Q: What does ML-HSE06+SOC give for the Al₀.₃₁₂₅Ga₀.₆₈₇₅As/AlAs₀.₈₇₅P₀.₁₂₅ interface (substrate: AlAs₀.₆₈₇₅P₀.₃₁₂₅(001)) (remark: this method failed a lab check)?
A: The electron barrier from Al₀.₃₁₂₅Ga₀.₆₈₇₅As into AlAs₀.₈₇₅P₀.₁₂₅ is -0.29 eV.